Surrogate-model predictions

## Be(0001) on ZnO(11−20) (wurtzite structure)
ML-estimated r2SCAN+rVV10 results
remark: this method failed a lab check: a work of adhesion's change between two substrates
work of separation: 1.82 J/m²

## Pd₂Si(0001) [P6̄2m] grown on AlN(0001)A [P6₃mc]
ML-estimated r2SCAN+rVV10 results
remark: this method failed a lab check: work of separation
work of separation: 2.53 J/m²